Estimates from a network trained on simulations for possibly hypothetical materials.

With ML-r2SCAN+rVV10, we obtain for the monoclinic TlCeP2S6 (10-2) surface (P21/c) an E_vac − E_VBM of 5.1 eV.
With ML-r2SCAN+rVV10, we obtain for the (101) surface of B10F12 (I41/a) an E_vac − E_VBM of 8.1 eV.
Calculations on the orthorhombic Ra6La10Gd6Am3Pa3O42 (116) surface (Immm) with ML-r2SCAN+rVV10 yield an E_vac − E_VBM of 3.2 eV.
With ML-r2SCAN+rVV10, we obtain for the cubic Cs2GeBr6 (111) surface (Fm-3m) an E_vac − E_VBM of 6.3 eV.
Calculations on the tetragonal NaMn2PS (100) surface (P4mm) with ML-r2SCAN yield an E_vac − E_VBM of 4.3 eV.
Calculations on the (10-1) surface of Be2NiAl2SiO8 (P21/c) with ML-r2SCAN+U yield an E_vac − E_VBM of 6.4 eV.
With ML-r2SCAN, we obtain for the (103) surface of Sm2CoO4 (I4/mmm) (remark: 4f levels left out) an E_vac − E_VBM of 4.7 eV.
Calculations on the tetragonal Ba2AsBr (100) surface (I41/amd) with ML-r2SCAN yield an E_vac − E_VBM of 3.1 eV.
Calculations on the orthorhombic SrGa2S4 (151) surface (Cccm) with ML-r2SCAN+rVV10 yield an E_vac − E_VBM of 6.0 eV.
With ML-r2SCAN+rVV10, we obtain for the tetragonal ZnGa2S4 (101) surface (P-42m) an E_vac − E_VBM of 6.5 eV.
With ML-r2SCAN, we obtain for the (103) surface of CaZn2P2 (I4/mmm) an E_vac − E_VBM of 4.0 eV.
With ML-r2SCAN+rVV10, we obtain for the (001) surface of La4Ac2CuW2O13N5 (P-1) an E_vac − E_VBM of 4.8 eV.